Calculated results with some random noise added

wurtzite GaN, 1NN complex of the H interstitial with Si occupying one Ga site by approximate HSE06 => equilibrium binding energy at mid-gap -0.61 eV
α-quartz SiO2, complex of the Si monovacancy and C substituting for Si at nearest-neighbour separation by approximate HSE06 (remark: C_Si–v_Si(-2) has rearranged away from the named sites; the host may rearrange around C_Si–v_Si(-2); C_Si–v_Si(-2) may not be converged; C_Si–v_Si can rearrange into a lower defect; the host may rearrange around v_Si(-2)) => binding energy (positive if they attract) (C_Si(0) + v_Si(-2) → C_Si–v_Si(-2)) 1.09 eV
rutile GeO2, N_O-V_O pair by approximate HSE06 => binding energy associated with N_O(-1) + v_O(+2) → N_O–v_O(+1) 1.35 eV
θ-Al2O3, Sc_Al–V_Al pair in charge state -3 by approximate r2SCAN => kinetic barrier to long-range diffusion (along [0 1 0]) 2.66 eV